Estimates, from a fitted model

# ML-estimated Debye temperature Θ_D [K]; ML-estimated formation energy [eV per atom]
Sr2Y(GaO2)3 365 -2.73
SnMn2Zr 344 -0.38
HfAsIn5 183 -0.27
Ba2Co3As2O2 276 -1.31
ZnSrC2N4 324 -0.51
TaSe1.27S0.73 203 -1.02
PdCaSi3 383 -0.53
Zn3AlO4F 460 -2.42
SbTe 172 -0.12
Mg2H5O6 532 -1.54
Nb2CeSi2C 411 -0.71
IrGd4 166 -0.44
SnIn8La2 188 -0.46
Os6Al6Tb 354 -0.45
AsInSe2 188 -0.41
Ca2Si5Os3 342 -0.55
BiGeGa3 182 -0.02
Ge3PdAu 229 -0.19
Ru3Ge 403 -0.09
YPr3O 227 -1.28
InTaSe2 167 -0.74
NaInTi3O 343 -1.07
YbO2 399 -3.15
Nb2VC2 598 -0.62
Li0.3Ta0.95Nb0.05S2 262 -1.29
Nb0.85Mo0.15B2 844 -0.69
ZrSr3Sb5 220 -0.98
Se0.96Te0.04Cl 133 -0.32
YGe4Ru2 347 -0.54
Ba2Y0.95La0.05Cu3O6.85 (space group #47) 401 -2.14
InFe 284 0.02
K0.95Ni1.86Se1.99S0.01 208 -0.63